Learned estimates of DFT results for real and hypothetical materials (not calculations)

With ML-r2SCAN+rVV10 with HSE06 band edges, we obtain for a film of Pnma dinickel silicide (001) on R3̄m barium orthovanadate (011̄2) (remark: this method failed a lab check) an electron Schottky barrier of 1.06 eV. Calculations on a film of P4₂/mnm tantalum dioxide (100) on I4̄2m Cu₂ZnSiTe₄(001), coincidence cell 2 with ML-r2SCAN+rVV10 with HSE06 band edges (remark: this method failed a lab check) yield an electron Schottky barrier of 0.56 eV.